Estimates from a network trained on simulations for possibly hypothetical materials:

According to ML-r2SCAN, monoclinic lanthanum gadolinium gold oxide La6Gd5Au9O29 (C2) (evaluated at temperature T = 300 K) has a lattice thermal conductivity along the c axis of 4.3 W m-1 K-1.
According to ML-r²SCAN+U, ZnFe3Te9Mo3Se3 (Pmc21) has a Curie–Weiss temperature of -544 K.
At the ML-r2SCAN level, tetragonal iron gold antimonide FeAuSb (P4/nmm) shows an E_form (SOC) of 0.05 eV per atom.
At the ML-r2SCAN level, rhombohedral intermetallic La8RhZn4 (R-3m) shows a 12 component of the elastic stiffness tensor in Voigt notation of 31 GPa.
At the ML-r²SCAN+U shifted to the HSE06 gap level, Na3CaCr2O8H (C2/m) shows a direct absorption onset at α = 1 μm⁻¹ of 3.80 eV.
At the ML-r2SCAN level, Ru3IrGa3Si2 (I4mm) shows a maximum atomic magnetic moment μ_max of 0.258 μ_B.
According to ML-r2SCAN, rhombohedral intermetallic Sc4Y2AlGa (R-3m) has an interband imaginary permittivity ε″ at 1 eV of 28.9.
According to ML-r2SCAN, SmPd5Al (P4/mmm) has a mean atomic volume of 16.9 Å^3/atom.
According to ML-r2SCAN, tetragonal intermetallic LaTaNi (P4/nmm) has an interband imaginary permittivity ε″ at 1.25 eV of 28.3.
At the ML-r2SCAN level, Th2Cr3Ga8W9 (P-6m2) shows a Ranganathan–Ostoja-Starzewski anisotropy index of 0.068.
At the ML-r2SCAN level, rhombohedral Ca2NBr (calcium nitride bromide) (R-3m) shows an ab-plane effective electron mass of 0.53 m_0.
According to ML-r2SCAN, rhombohedral Y2CTe (R-3m) has a Debye characteristic temperature of 378 K.